Surrogate-model predictions for materials that may not exist (not calculations):

Q: What does ML-r2SCAN+rVV10 on a learned potential's paths give for migration of the lithium interstitial in KLiCdBr4 (space group No. 74) (ion charge: 1, path: the easiest)?
A: The migration barrier Em is 0.13 eV.

Q: What does ML-r2SCAN on a learned potential's paths give for K migration by the interstitial mechanism in K9ICl2O15 (space group P4/nmm) (charge: 2, path: the easiest)?
A: The migration barrier Em is 0.42 eV.

Q: What does ML-HSE06 on a learned potential's paths give for lutetium vacancy diffusion in Lu11Y5O24 (space group No. 5) (ion charge: 3, path: the easiest)?
A: The migration barrier Em is 2.49 eV.

Q: What does ML-HSE06 on a learned potential's paths give for O migration by the interstitial mechanism in CsErO2 (space group P63/mmc) (path: the easiest)?
A: The migration barrier Em is 0.67 eV.

Task: estimate the ML-r2SCAN on a learned potential's paths result for indium vacancy diffusion in Mn4In11 (space group No. 61) (path: the easiest).
Answer: migration barrier Em 0.44 eV

Task: estimate the ML-HSE06 on a learned potential's paths result for Al migration by the interstitial mechanism in GaAl3P4 (space group P-43m) (charge: 3, path: the easiest).
Answer: migration barrier Em 1.45 eV

Task: estimate the ML-r2SCAN+rVV10 on a learned potential's paths result for chlorine vacancy diffusion in TlGe5Cl11 (space group No. 12) (ion charge: -1, path: the easiest).
Answer: migration barrier Em 0.46 eV

Task: estimate the ML-HSE06 on a learned potential's paths result for Sr migration by the vacancy mechanism in Sr2Nb2O7 (space group Cmc21) (charge: 2, path: the easiest).
Answer: migration barrier Em 2.30 eV

Q: What does ML-r2SCAN on a learned potential's paths give for barium vacancy diffusion in Ba3P6O6N8 (space group No. 147) (ion charge: 2, path: the easiest)?
A: The migration barrier Em is 2.12 eV.

Task: estimate the ML-r2SCAN on a learned potential's paths result for germanium vacancy diffusion in Sr3In2Ge4 (space group No. 12) (path: the easiest).
Answer: migration barrier Em 0.99 eV

Q: What does ML-HSE06 on a learned potential's paths give for Si migration by the vacancy mechanism in V2SiO6 (space group P1) (charge: 3, path: the easiest)?
A: The migration barrier Em is 2.39 eV.

Task: estimate the ML-r2SCAN on a learned potential's paths result for lutetium vacancy diffusion in LuGaO3 (space group No. 62) (ion charge: 3, path: the easiest).
Answer: migration barrier Em 3.46 eV

Task: estimate the ML-r2SCAN on a learned potential's paths result for iron vacancy diffusion in Y3Cr2Fe3Ge (space group No. 216) (path: the easiest).
Answer: migration barrier Em 1.04 eV

Task: estimate the ML-HSE06 on a learned potential's paths result for Sn migration by the interstitial mechanism in SnSb2Te6 (space group C2/c) (charge: 2, path: the easiest).
Answer: migration barrier Em 0.51 eV

Task: estimate the ML-HSE06 on a learned potential's paths result for O migration by the vacancy mechanism in C2H8CoMoN2O4 (space group P21/c) (charge: -2, path: the easiest).
Answer: migration barrier Em 1.18 eV

Q: What does ML-r2SCAN+rVV10 on a learned potential's paths give for silver vacancy diffusion in Cs3KAg2As2 (space group No. 2) (ion charge: 1, path: the easiest)?
A: The migration barrier Em is 0.90 eV.